Task: estimate the ML model of a dielectric-dependent hybrid + SOC result for the β-Al0.75Ga1.25O3/β-Al1.5In0.25Ga0.25O3 interface grown on β-In0.25Ga1.75O3(001) (remark: this method failed a lab check).
Answer: hole barrier from the first layer into the second 0.3 eV

Q: What does ML-r2SCAN+rVV10 with HSE06 band edges give for C2/m Al2O3(100) on C2/m MgV2O6(10-1)?
A: The valence offset (film less substrate) is 0.6 eV.

Task: estimate the ML model of the study of adsorption in HSE06+D4 (starting from r2SCAN's structures) result for a (011) slab of GaIr in Pnma.
Answer: adsorption energy of OH by HSE06+D4 -0.1 eV

Q: What does ML-r2SCAN+rVV10 with HSE06 band edges give for rhombohedral NdAlO3(01-12) with a trigonal SiTe2(01-11) overlayer (remark: this method failed a lab check; 4f levels left out)?
A: The electron barrier is 2.9 eV.

Q: What does ML-DFT (r2SCAN) give for the neutral v_Hg defect in Hg2La2RhTb2 in C2/m (Hg-rich)?
A: The formation energy is 1.6 eV.

Q: What does ML-r2SCAN+rVV10 give for the RhTe2/1L-GaS contact?
A: The unrelaxed work of separation is 0.2 J/m².

Q: What does ML-DFT (r2SCAN) give for the Hf2Si/AlGaSb2(110) interface?
A: The interface energy is 1.0 J/m².

Q: What does ML-DFT (r2SCAN) give for F11LaZr2 in Ibam (remark: without LO-TO splitting)?
A: The highest zone-center phonon frequency is 645 cm⁻¹.

Q: What does ML-DFT (r2SCAN) give for IrPu15Si16 in Cmm2?
A: The estimated band gap is 0.0 eV.

Q: What does ML-r2SCAN with HSE06 band edges give for the Al_Fe defect in AlFe7O12 in Fddd (in the growth that favours it most) (remark: further charges may be stable)?
A: The formation energy with Fermi level in mid gap is 0.2 eV.

Q: What does ML-r2SCAN with HSE06 band edges give for interstitial Th in Th(CN2)2 in Fddd (remark: further charges may be stable)?
A: The transition level above valence band (0/-1) is 3.5 eV.

Task: estimate the ML-r2SCAN with HSE06 band edges result for the La2Ni3/Si(001) interface, with F segregation (remark: this method failed a lab check).
Answer: electron barrier 0.4 eV

Task: estimate the ML-r2SCAN+rVV10 result for a (110) slab of Cl7HfSb in Pmc21.
Answer: ionization potential 7.7 eV

Task: estimate the ML-DFT (r2SCAN) result for Al3LiS14Y6 in Pnma.
Answer: formation energy -2.0 eV per atom

Task: estimate the ML-DFT (r2SCAN) result for the Al host with Ca solute at T = 650 K.
Answer: free energy of segregation to grain boundaries -1.1 eV

Q: What does ML-r2SCAN+rVV10 give for a (110) slab of Cu3LiS4Ti in P-43m (from the bulk band edges)?
A: The ionization potential is 4.7 eV.